# Output of a DFT surrogate

ML-r²SCAN gives TaNb4W (P-3m1) a minimum unscreened plasma energy over polarizations of 7.34 eV.
ML-r²SCAN gives MgCuPt6 (P4/mmm) a minimum unscreened plasma energy over polarizations of 6.08 eV.